At the ML-r2SCAN+rVV10 level, tetragonal C8H11Br2N3O4 [P-4m2] shows an electron band mass of 6.5 mₑ.